Machine-learning estimates, not calculations

ML-predicted r²SCAN+rVV10 predicts that a film of ZrS (001) on AlN (112̄0) (remark: this method failed a lab check: work of separation) has a work of separation of 0.59 J/m².

ML-predicted r²SCAN+rVV10 predicts that Pm-3m ThRh3(111) on P63/mmc Re(0001) has a work of separation of 4.3 J/m².